Approximate values: calculated results with some random noise added.

What does approximate HSE06 give for the transition level ε(+/0) measured down from the CBM of a pair made of silicon replacing indium and zinc replacing indium in bixbyite In₂O₃ (Ia3̄, No. 206)? 1.19 eV.
For the hole barrier height of Ti₃AlC(100)/ZnGa₂O₄(100) (remark: this method failed a lab check: a barrier's change between two metals on one substrate), approximate r²SCAN+rVV10 with HSE06 band edges yields 4.44 eV.
As for Mg on Si's site next to interstitial Na in α-quartz SiO2 (P3221), the transition level ε(0/-) measured down from the CBM with approximate HSE06 comes out at 5.21 eV.
The value we adopt for the approximate r2SCAN grain-boundary segregation free energy ΔG_seg of Al in Ti at 800 K is about -0.2 eV.
Modelling Se for Si in the film (site 1, with 4 Ti and 3 Si as neighbours) at a contact of amorphous Ti0.50(Si,Ge)0.50 on Si0.5Ge0.5, sample 4 with approximate r²SCAN (VASP, relaxed, force limit: 0.015), one finds that the dopant segregation energy referenced to the bulk is -2.1 eV.
We report the approximate r2SCAN vacancy–solute binding energy (positive values indicate attraction) for V_Ru-mediated Mo_Ru diffusion in hcp Ru (P6₃/mmc, No. 194) as about 0.04 eV.
[approximate r²SCAN with HSE06 band edges] The hole barrier height for the interface between Ta₅Si₃ and Si(001), with Bi segregated at the interface (remark: this method failed its lab check) is about 0.38 eV.
The value we adopt for the approximate r²SCAN+rVV10 work per unit area to separate the interface into two free surfaces of the KLaTe₂(101̄4)/Ba₂ZnN₂(001) interface is about 0.88 J/m2.
Approximate r²SCAN+rVV10 with HSE06 band edges puts the band offset CBM(BaTiO₃) − CBM(SrSnO₃) for Amm2 BaTiO3(100) on Pnma SrSnO3(010) at about 0.0 eV.
Note on boron interstitial migration in diamond-cubic Si (Fd3̄m, No. 227, charge state -1): 3D migration energy barrier Em with approximate HSE06 is about 0.87 eV.
Here the transition level ε(0/-) measured from the VBM for a pair made of carbon replacing nitrogen and germanium replacing silicon in β-Si₃N₄ is given by approximate r2SCAN as about 1.59 eV.
If you need the dopant segregation energy referenced to the bulk for substitutional In on Si site 1 (2 Ge and 2 Si neighbors) in layer 5 of the a-Ni₀.₅₀(Si,Ge)0.50/Si₀.₅Ge₀.₅ interface (sample 3), approximate r²SCAN (VASP, relaxed, k points: 4, spin orbit: False) gives -0.12 eV.
For iron interstitial migration in α-quartz GeO₂ (P3₁21, No. 152, charge state +2, unpaired electrons: 4), the migration energy (Em) parallel to [0 0 1] at the approximate HSE06 level of theory is 0.1 eV.
The approximate r²SCAN with hybrid band edges number for the ΔEv (barrier for holes) of a 4H-SiC channel with an a-Ga₀.₆Si₀.₄O₁.₇ dielectric (remark: a learned potential made the glass) is 3.89 eV.
Q: What is the approximate r²SCAN+rVV10 with HSE06 band edges band offset CBM(Sb₂Te₂Se) − CBM(InSe) for a Sb₂Te₂Se/InSe van der Waals heterostructure? A: -0.25 eV.
Next is substitutional Sb on Si site 22, coordinated by 8 Ti and 2 Si, on the film side of the interface between Si and amorphous Ti₀.₅₀Si₀.₅₀ (wide sample 4), where approximate HSE06 + SOC puts the dopant segregation energy referenced to the bulk at about -0.04 eV.
